Learned estimates of DFT results for known or invented materials (not calculations).

Task: estimate the ML-r2SCAN result for a neutral O vacancy (VO) in TiPtMg2Si2O10 [Pc] (O-rich).
Answer: energy of formation 2.53 eV